Estimates, from a fitted model

# ML-estimated θ_D [K]; ML-estimated volume modulus [GPa]
Tm5Rh2Ge4: 289 100
KZnBi: 171 26
Nb0.9Ta0.1Ir2B2 (Cc, no. 9): 272 300
Nb2.7Pt1.3: 316 250
Si0.1Ga0.9: 252 62
SmCo4B (P6/mmm, no. 191): 397 160
PtAu2: 202 210
IrW3: 335 350
Al0.42Fe1.58GeO5: 576 170
RbMnV2Co2Se6: 198 35
V2TlC: 372 160
NdIr2O2: 291 200
LaCd2Au: 172 68
Rh2Pb: 213 160
NaGa2: 267 40
Ia-3d Y3Eu5O12: 392 140